Calculated results with some random noise added

Calculations on Ti on Hf's site next to interstitial N in monoclinic HfO2 (space group P21/c) with approximate HSE06 hybrid DFT (remark: Ti_Hf–N_i can rearrange into a lower defect) yield a transition level below conduction band (+1/-1) of 3.33 eV.